Surrogate-model predictions

## P63/mcm Ti5Si3(10-10) on P63/mmc Zr(10-11)
ML-r2SCAN+rVV10 results
work of separation per unit area: 3.9 J/m2

## Cu3Au-type VIr$_{3}$(111) covered by hexagonal Ta$_{5}$N$_{6}$(0001)
ML-r2SCAN+rVV10 results
work of separation per unit area: 3.33 J/m2

## Im-3m V(110) on I4/mcm Mo5Si3(110)
ML-r2SCAN+rVV10 results
work of separation per unit area: 5.04 J/m2

## fcc Cu(100) covered by hexagonal Ru(10$\bar{1}$0)
ML-r2SCAN+rVV10 results
work of separation per unit area: 3.94 J/m2

## In(101) on TaN-ended TaN(11−21) (ε-TaN structure)
ML-r2SCAN+rVV10 results
remark: this method has passed no lab check, and failed one on pairs that react
interface separation energy: 1.84 J/m2

## hexagonal Cd(10$\bar{1}$0) covered by B1 ErAs(100)
ML-r2SCAN+rVV10 results
work of separation per unit area: 1.04 J/m2

## Pt(001) on Sb2O3(100) (valentinite structure)
ML-r2SCAN+rVV10 results
remark: this method failed a lab check: a work of adhesion's change between two substrates
interface separation energy: 0.98 J/m2

## corundum-type Cr$_{2}$O$_{3}$(0001) covered by pyrite-type PdAs$_{2}$(111)
ML-r2SCAN+rVV10 results
remark: this method failed a lab check: work of separation
work of separation per unit area: 1.42 J/m2

## hexagonal TaSi$_{2}$(10$\bar{1}$1) covered by body-centered cubic K(100)
ML-r2SCAN+rVV10 results
work of separation per unit area: 1.12 J/m2

## tetragonal CuGaSe$_{2}$(110) covered by hexagonal YSF(0001)
ML-r2SCAN+rVV10 results
work of separation per unit area: 0.32 J/m2

## Rh(111) in contact with YF$_{3}$(001)
ML-r2SCAN+rVV10 results
remark: this method failed a lab check: a work of adhesion's change between two substrates
interface separation energy: 0.78 J/m2

## cubic SrTiO$_{3}$(100) covered by rhombohedral LaCuO$_{2}$(01$\bar{1}$2)
ML-r2SCAN+rVV10 results
work of separation per unit area: 1.62 J/m2

## monoclinic In$_{2}$Ge$_{2}$O$_{7}$(110) covered by tetragonal Nb$_{21}$S$_{8}$(110)
ML-r2SCAN+rVV10 results
remark: this method failed a lab check: work of separation
work of separation per unit area: 3.06 J/m2

## delafossite PtCoO$_{2}$(01$\bar{1}$2) covered by monoclinic MoO$_{2}$(010)
ML-r2SCAN+rVV10 results
work of separation per unit area: 1.03 J/m2

## Fm-3m ThGe(100) on Fm-3m NaF(100)
ML-r2SCAN+rVV10 results
remark: this method failed a lab check: work of separation
work of separation per unit area: 0.48 J/m2

## P21/c Ba3As14(010) on F-43m VFeSb(110)
ML-r2SCAN+rVV10 results
work of separation per unit area: 1.92 J/m2